# Estimates from a network trained on simulations for materials that may not exist (not simulated directly)

ML-r²SCAN gives Pt2HfAl [Fm-3m] a ρ(300 K) of 64 μΩ cm.

ML-r²SCAN gives HfZr2Fe6Pd27 [P4/mmm] a ρ(300 K) of 18 μΩ cm.

ML-HSE06, on the structure from r2SCAN+U predicts that RaCr2O4 [Pmmn] has a HSE06 electronic dielectric constant of 4.1.

ML-r²SCAN gives PdCu on amorphous Al2O3 (remark: a learned potential made the glass) a rigid work of separation of 1.1 J/m^2.

ML-r²SCAN predicts that the (11-20) facet of Pt2Au2ZrO5 [R3m] has a vacuum work function of 5.2 eV.

ML-HSE06 + SOC gives the ZnTe/Ga0.75Al0.25Sb heterojunction, coherently strained to (001)-oriented InP (remark: this method failed a lab check) an electron barrier from ZnTe into Al0.25Ga0.75Sb of -0.4 eV.

ML-r2SCAN+rVV10 gives Mo(110) on Ta-ended TaN(0001) (tungsten carbide structure) (remark: this method failed a lab check) an interface separation energy of 6.0 J/m^2.

an ML model of a dielectric-dependent hybrid + SOC predicts that the Sr0.5Pb0.5Zr0.25Ti0.75O3/LaIn0.5Ga0.5O3 heterojunction, coherently strained to (001)-oriented PrScO3 (remark: this method failed a lab check) has an electron barrier from Sr0.5Pb0.5Zr0.25Ti0.75O3 into LaGa0.5In0.5O3 of 1.7 eV.

ML-r2SCAN+U gives Ba7MgTa32O88 [P312] an estimated energy band gap of 4.0 eV.

ML-r²SCAN predicts that SrBiO(BO3) [Pnma] (at 300 K) has an isotope-pure lattice thermal conductivity (LTC) of 2.7 W/(m K).

ML-GW (G₀W₀@r2SCAN) gives SbS8F21 [C2/c] an estimated energy band gap of 6.2 eV.

ML-r2SCAN+rVV10 gives a Sn(100) contact to 1L α-In2Se3 (octahedral In down) an unrelaxed W_sep of 0.5 J/m^2.